ML estimates for materials that may not exist.

ML-HSE06 + spin-orbit coupling run on junction between Al0.1875Ga0.8125P and Al0.8125Ga0.1875As on AlAs0.8125P0.1875(001) (remark: this method failed a lab check) finished: electron barrier from Al0.1875Ga0.8125P into Al0.8125Ga0.1875As = 0.2 eV
ML-HSE06 + spin-orbit coupling run on junction between AlSb and In0.5625Al0.4375As on GaSb(001) (remark: this method failed a lab check) finished: electron barrier from AlSb into In0.5625Al0.4375As = -0.9 eV
ML-HSE06 + spin-orbit coupling run on junction between In0.1875Ga0.8125As and In0.375Ga0.625P on GaAs(001) (remark: this method failed a lab check) finished: electron barrier from In0.1875Ga0.8125As into In0.375Ga0.625P = 0.4 eV
ML-HSE06 + spin-orbit coupling run on junction between Hg0.25Cd0.75Se and In0.75Ga0.25P on GaAs(110) (remark: this method failed a lab check) finished: electron barrier from Hg0.25Cd0.75Se into In0.75Ga0.25P = 0.8 eV
ML-HSE06 + spin-orbit coupling run on junction between In0.25Ga0.75As0.25P0.75 and Al0.4375Ga0.5625As on GaAs(110) (remark: this method failed a lab check) finished: electron barrier from In0.25Ga0.75As0.25P0.75 into Al0.4375Ga0.5625As = 0.2 eV
ML-HSE06 + spin-orbit coupling run on junction between InAs and Cd0.5625Mg0.4375S on Zn0.6875Cd0.3125Se(001) (remark: this method failed a lab check) finished: electron barrier from InAs into Cd0.5625Mg0.4375S = 0.6 eV
ML-HSE06 + spin-orbit coupling run on junction between Al0.1875Ga0.8125As0.625P0.375 and Al0.25Ga0.75As on Al0.25Ga0.75As(001) (remark: this method failed a lab check) finished: electron barrier from Al0.1875Ga0.8125As0.625P0.375 into Al0.25Ga0.75As = -0.1 eV
ML-HSE06 + spin-orbit coupling run on In0.1875Al0.8125As0.125Sb0.875/InAs on InP(001) (remark: this method failed a lab check) finished: electron barrier from In0.1875Al0.8125As0.125Sb0.875 into InAs = -1.1 eV
ML-HSE06 + spin-orbit coupling run on junction between In0.3125Ga0.6875Sb and Al0.125Ga0.875Sb on InP(001) (remark: this method failed a lab check) finished: electron barrier from In0.3125Ga0.6875Sb into Al0.125Ga0.875Sb = 0.2 eV
ML-HSE06 + spin-orbit coupling run on In0.5625Al0.3125Ga0.125As/AlAs0.25Sb0.75 on InAs(001) (remark: this method failed a lab check) finished: electron barrier from In0.5625Al0.3125Ga0.125As into AlAs0.25Sb0.75 = 0.9 eV
ML-HSE06 + spin-orbit coupling run on Al0.1875Ga0.8125As/GaAs0.4375P0.1875Sb0.375 on Al0.1875Ga0.8125Sb(001) (remark: this method failed a lab check) finished: electron barrier from Al0.1875Ga0.8125As into GaAs0.4375P0.1875Sb0.375 = 0.1 eV
ML-HSE06 + spin-orbit coupling run on In0.8125Ga0.1875As/GaAs0.1875Sb0.8125 on InP(110) (remark: this method failed a lab check) finished: electron barrier from In0.8125Ga0.1875As into GaAs0.1875Sb0.8125 = 0.8 eV
ML-HSE06 + spin-orbit coupling run on junction between InAs0.5P0.5 and AlAs0.625Sb0.375 on InP(110) (remark: this method failed a lab check) finished: electron barrier from InAs0.5P0.5 into AlAs0.625Sb0.375 = 0.7 eV
ML-HSE06 + spin-orbit coupling run on junction between AlAs0.5P0.5 and Si0.9375Ge0.0625 on AlP(110) (remark: this method failed a lab check) finished: electron barrier from AlAs0.5P0.5 into Si0.9375Ge0.0625 = 0.0 eV
ML-HSE06 + spin-orbit coupling run on junction between Si0.59375Ge0.40625 and Si0.84375Ge0.15625 on Si0.25Ge0.75(001) (remark: this method failed a lab check) finished: electron barrier from Si0.59375Ge0.40625 into Si0.84375Ge0.15625 = -0.2 eV
ML-HSE06 + spin-orbit coupling run on junction between ZnO and Mg0.1875Cd0.1875Zn0.625O on Mg0.3125Zn0.6875O(0001) (remark: this method failed a lab check) finished: electron barrier from ZnO into Mg0.1875Cd0.1875Zn0.625O = -0.2 eV
ML-HSE06 + spin-orbit coupling run on junction between Zn0.875Cd0.125Se0.6875Te0.3125 and In0.8125Ga0.1875P on InP(001) (remark: this method failed a lab check) finished: electron barrier from Zn0.875Cd0.125Se0.6875Te0.3125 into In0.8125Ga0.1875P = -0.3 eV
ML-HSE06 + spin-orbit coupling run on junction between Hg0.1875Mg0.8125Te and Zn0.375Cd0.625Te on CdS0.25Te0.75(001) (remark: this method failed a lab check) finished: electron barrier from Hg0.1875Mg0.8125Te into Zn0.375Cd0.625Te = -0.2 eV
ML-HSE06 + spin-orbit coupling run on Ge0.96875Sn0.03125/Si0.34375Ge0.65625 on Si(001) (remark: this method failed a lab check) finished: electron barrier from Ge0.96875Sn0.03125 into Si0.34375Ge0.65625 = -0.1 eV
ML-HSE06 + spin-orbit coupling run on junction between In0.125Ga0.875As and MgS0.4375Se0.1875Te0.375 on In0.6875Al0.3125P(001) (remark: this method failed a lab check) finished: electron barrier from In0.125Ga0.875As into MgS0.4375Se0.1875Te0.375 = 0.9 eV
ML-HSE06 + spin-orbit coupling run on In0.8125Ga0.1875As0.375P0.625/AlAs0.5625Sb0.4375 on GaAs(001) (remark: this method failed a lab check) finished: electron barrier from In0.8125Ga0.1875As0.375P0.625 into AlAs0.5625Sb0.4375 = 0.3 eV
ML-HSE06 + spin-orbit coupling run on junction between Si0.25Ge0.65625Sn0.09375 and Si0.0625Ge0.9375 on Ge(001) (remark: this method failed a lab check) finished: electron barrier from Si0.25Ge0.65625Sn0.09375 into Si0.0625Ge0.9375 = 0.0 eV
ML-HSE06 + spin-orbit coupling run on junction between Al0.1875Ga0.8125As0.9375Sb0.0625 and ZnSe on Al0.0625Ga0.9375P(001) (remark: this method failed a lab check) finished: electron barrier from Al0.1875Ga0.8125As0.9375Sb0.0625 into ZnSe = 0.0 eV
ML-HSE06 + spin-orbit coupling run on junction between GaSb0.5P0.5 and GaAs on GaAs(001) (remark: this method failed a lab check) finished: electron barrier from GaSb0.5P0.5 into GaAs = -0.4 eV
ML-HSE06 + spin-orbit coupling run on In0.8125Al0.1875As/Al0.375Ga0.625As on InP(001) (remark: this method failed a lab check) finished: electron barrier from In0.8125Al0.1875As into Al0.375Ga0.625As = 0.5 eV
ML-HSE06 + spin-orbit coupling run on junction between AlAs0.125P0.75Sb0.125 and Al0.0625Ga0.9375As0.5P0.5 on In0.25Al0.75As(001) (remark: this method failed a lab check) finished: electron barrier from AlAs0.125P0.75Sb0.125 into Al0.0625Ga0.9375As0.5P0.5 = 0.3 eV
ML-HSE06 + spin-orbit coupling run on junction between AlAs0.4375P0.5625 and ZnSe on Ge(110) (remark: this method failed a lab check) finished: electron barrier from AlAs0.4375P0.5625 into ZnSe = 0.0 eV
ML-HSE06 + spin-orbit coupling run on junction between AlAs0.125P0.875 and GaAs0.5P0.5 on GaAs(001) (remark: this method failed a lab check) finished: electron barrier from AlAs0.125P0.875 into GaAs0.5P0.5 = 0.6 eV
ML-HSE06 + spin-orbit coupling run on junction between Si0.3125Ge0.6875 and Si0.875Ge0.125 on Si0.875Sn0.125(001) (remark: this method failed a lab check) finished: electron barrier from Si0.3125Ge0.6875 into Si0.875Ge0.125 = -0.5 eV
ML-HSE06 + spin-orbit coupling run on junction between In0.625Al0.375As0.5Sb0.5 and Al0.6875Ga0.3125Sb on GaSb(001) (remark: this method failed a lab check) finished: electron barrier from In0.625Al0.375As0.5Sb0.5 into Al0.6875Ga0.3125Sb = 0.7 eV
ML-HSE06 + spin-orbit coupling run on junction between GaSb and In0.5Al0.125Ga0.375As on InP(001) (remark: this method failed a lab check) finished: electron barrier from GaSb into In0.5Al0.125Ga0.375As = -0.8 eV
ML-HSE06 + spin-orbit coupling run on junction between In0.1875Ga0.8125Sb and InAs0.8125Sb0.1875 on InAs(001) (remark: this method failed a lab check) finished: electron barrier from In0.1875Ga0.8125Sb into InAs0.8125Sb0.1875 = -0.8 eV